Surrogate-model predictions for real and hypothetical materials.

Compound & Symmetry & Method & Result \\
\hline
Mg$_{16}$FeSi$_{15}$O$_{48}$ & No. 1 & ML-r2SCAN & site magnetic moment (max.) 3.21 μB \\
Na$_2$Te (110) grown on MgAl$_2$O$_4$ (111) & - & ML-r²SCAN+rVV10 & interface dipole Δ 1.94 eV \\
NaAcZn$_2$H$_8$ & No. 147 & ML-r2SCAN & electron effective mass in the ab plane 0.88 m₀ \\
Ac$_4$Mg$_2$SiPbO$_{12}$ & No. 2 & ML-r2SCAN & cohesive energy of the solid 6.10 eV/atom \\
Y$_2$OS$_2$ & No. 14 & ML-r2SCAN & hole-polaron binding energy E$_b$ 97 meV \\
ScSb(BO$_3$)$_2$ & No. 148 & ML-r2SCAN & mean atomic volume 11.0 A^3/atom \\
Te5Ba2 & C2/c & ML-r2SCAN & elastic stiffness constant C$_{66}$ 13.6 GPa \\
TlNiAlI$_6$ & No. 125 & ML-r²SCAN+U & E(lowest non-FM order) − E(FM) -3 meV per magnetic atom \\
Ba2Sc2AlNO9 & C2/m & ML-r²SCAN+rVV10 shifted to the HSE06 gap & refractive index extrapolated to infinite wavelength 1.86 \\
CdP$_4$H$_{17}$C$_4$N$_{15}$ & No. 1 & ML-r²SCAN + spin-orbit coupling & valence-band linear Rashba/Dresselhaus spin-splitting coefficient 0.0660 eV Å \\
Ca$_8$Pt$_2$Bi & No. 12 & ML-r2SCAN & imaginary part of the dielectric constant due to interband transitions at 2 eV 10.2 \\
ordered Ba$_{0.75}$Ca$_{0.25}$Ho$_6$Bi$_2$ & No. 5 & ML-r²SCAN+rVV10 & elastic stiffness constant C$_{12}$ 29 GPa \\